Estimates, from a fitted model

Table. ML-estimated bulk modulus K [GPa].
Li4Si5O12 = 69
barium lanthanum iridium arsenide (Ba0.7225La0.1275Ir4As12) = 130
intermetallic Y2Au17 = 140
CaCo1.91Fe0.09As2 = 69
Be3Al2Ge6O18 = 150
Dy3MnO8 (P21/c) = 150
Fe2PbSi2O8 = 90
Si0.02Sn0.98Ge2Te4 = 28
FeN2 = 230
Co2.47Al0.53O4 = 230
Mg0.99Mn0.01O2H2 = 41
barium arsenide (Ba5As9) = 37
EuPtAl3 = 90
lithium sodium bismuth oxide (Li5Na2Bi5O11) = 45
zirconium scandium fluoride (Zr0.45Sc0.55F3.3) = 60
BGaIn = 80
Ti0.3Hf0.7Te2 (P2/m) = 30
Tl2MgC2O6 = 49
platinum tungsten nitride (Pt2W3N) = 380
intermetallic Pt2Zr = 200
BiBrMgO2 = 48
BaLaZn5SbPd = 63
intermetallic Ir0.07Re0.93 = 380
La3WSe4F7 = 50
rubidium titanium telluride (Rb2Ti2Te5) = 21
Ce2Mn17 = 100
NiZn2Ba2Te2O2 = 54
GeMn2Ru2O8 = 150
aluminum chromium oxide (Al3CrO6) = 230
Sc1.05Zr0.3F2.95 = 80
copper nickel hydride (Cu0.8Ni0.2H) = 90
potassium calcium hydride (KCaH3) = 26